Machine-learning estimates, not calculations

P63/mcm Hf5Ge3(0001) on P63/mmc WB2(0001) was studied in estimated r²SCAN+rVV10, where its work of separation per unit area equals 4.46 J/m².
Within estimated r²SCAN+rVV10, ThOTe(001)/PdP2O6(010) is found to have a work of separation per unit area of 0.36 J/m².